ML-r2SCAN meta-GGA gives CrH2 (P-4m2) a shear modulus of 68 GPa.

ML-r2SCAN meta-GGA gives Na$_{2}$ScInSe$_{4}$ (P2/m, monoclinic) a hole mass of 0.78 m_e.

ML-r2SCAN meta-GGA predicts that the interface between crystalline Hf$_{3}$MoN$_{4}$ and HfO$_{2}$, interfacial oxygen 2 nm⁻² (remark: a learned potential made the glass) has a unrelaxed work of separation of 4.59 J/m².

ML-r2SCAN meta-GGA predicts that Co$_{2}$Al (Fmmm, orthorhombic) has a shear modulus of 89 GPa.

ML-HSE06 hybrid DFT gives a (001)-oriented surface of GdSeO$_{3}$ (P$\bar{1}$, triclinic) (from the bulk band edges) an ionization potential of 6.83 eV.

ML-r2SCAN meta-GGA predicts that LiFr(NO$_{2}$)$_{2}$ (Fdd2, orthorhombic) has a static dielectric constant of 5.79.

ML-r2SCAN+U+rVV10 and HSE06 predicts that NH$_{4}$AsO(PO$_{4}$)·H$_{2}$O (P2$_{1}$, monoclinic) has an electronic permittivity of 2.49.

ML-r2SCAN+rVV10 gives a (010)-oriented surface of Ba$_{2}$SrUO$_{6}$ (P2$_{1}$/c, monoclinic) an ionization potential of 4.96 eV.